# Estimates from a network trained on simulations for materials that may not exist (not calculations)

1. amorphous Si41Ge21Te38: ML-DFT-r2SCAN (remark: a learned potential made the glass) zero-frequency dielectric constant 16.7
2. rhombohedral N3 O8 (R-3, rhombohedral), (10-10) facet: ML-DFT-r2SCAN γ_surf 0.04 J/m²
3. orthorhombic Bi1 F5 Ni1 (Pnn2, orthorhombic): ML-DFT-r2SCAN static dielectric constant 11.3
4. monazite-type LaPO4(010) covered by Tl(0001): ML-r²SCAN+rVV10 with HSE06 band edges Φ_Bn 3.06 eV
5. Bi2O2S(021)/LaP(100) heterojunction: ML-r²SCAN+rVV10 with HSE06 band edges valence-band edge of Bi2O2S above that of LaP -1.45 eV
6. CdSb2O6 (P-31m): ML-DFT-r2SCAN electronic contribution to the dielectric constant 3.84
7. V2AlC(0001) on a RbPrTe2(10-14) [R-3m] substrate: ML-r²SCAN+rVV10 (remark: this method failed a lab check) ideal work of separation (W_sep) 1.68 J/m²
8. Sr2Pd7InP3 (I-4m2): ML-DFT-r2SCAN modulus of rigidity 40.6 GPa
9. monoclinic Al6 Co1 Fe5 (P2/m, monoclinic), (310) facet: ML-RPBE RPBE-calculated adsorption energy E_ads for COOH -1.03 eV
10. AgTa0.25Sb0.75O3/NaNbO3 on LaGaO3(001): an ML model of a dielectric-dependent hybrid + SOC (remark: this method failed a lab check) conduction-band edge of NaNbO3 above that of AgTa0.25Sb0.75O3 0.59 eV
11. orthorhombic Cs1 H1 O1 (Pnma, orthorhombic): ML-DFT-r2SCAN static dielectric constant 11.4
12. triclinic Be19 Ca2 N14 (P1, triclinic), (1-10) facet: ML-DFT-r2SCAN E_vac − E_VBM 3.85 eV
13. orthorhombic Bi3 O12 Ti3 Y1 (P2221, orthorhombic): ML-DFT-r2SCAN Tr(κ_L)/3 of the isotopically pure material at 300 K (BTE, r2SCAN functional) 1.40 W/m·K
14. monoclinic O8 Pt1 Sn3 (P2/m, monoclinic): ML-DFT-HSE06 electronic contribution to the dielectric constant 4.59
15. Si–Y0.8Si0.2O1.16N0.29 interface: ML-r²SCAN with hybrid band edges (remark: a learned potential made the glass; this method failed a lab check) conduction-band offset ΔE_c (Y0.8Si0.2O1.16N0.29 minus Si) 1.64 eV
16. V2Mn3O8 (Cc), (010) surface, from the bulk band edges: ML-r²SCAN+U E_vac − E_VBM 5.97 eV